Estimates for ideal, clean interfaces

With ML-predicted r2SCAN+rVV10, we obtain for NbAs2(001) [C2/m] covered by InBi(001) [P4/nmm] an ideal work of separation of 1.54 J/m2.
With ML-predicted r2SCAN+rVV10, we obtain for P63/mmc Os(0001) on R-3m RbTmS2(10-11) (remark: this method failed a lab check: work of separation) an ideal work of separation of 1.24 J/m2.
Calculations on a film of RuAl(110) on SrMoO4(112) with ML-predicted r2SCAN+rVV10 (remark: this method failed a lab check: a work of adhesion's change between two substrates) yield an ideal work of separation of 0.82 J/m2.
Calculations on MgF2(101) [P4_2/mnm] covered by Na2HgO2(001) [I4/mmm] with ML-predicted r2SCAN+rVV10 yield an ideal work of separation of 0.28 J/m2.
With ML-predicted r2SCAN+rVV10, we obtain for BiOF(001) [P4/nmm] covered by Cu(110) [Fm-3m] (remark: this method failed a lab check: work of separation) an ideal work of separation of 0.96 J/m2.
Calculations on I-43d Cu15Si4(110) on Pm-3m Ca3PN(110) with ML-predicted r2SCAN+rVV10 (remark: this method failed a lab check: work of separation) yield an ideal work of separation of 2.01 J/m2.
With ML-predicted r2SCAN+rVV10, we obtain for Im-3m Na(110) on Pa-3 PtP2(110) (remark: this method failed a lab check: work of separation) an ideal work of separation of 1.48 J/m2.
Calculations on RbDyO2(0001) [R-3m] covered by Mg3Sb2(0001) [P-3m1] with ML-predicted r2SCAN+rVV10 yield an ideal work of separation of 0.35 J/m2.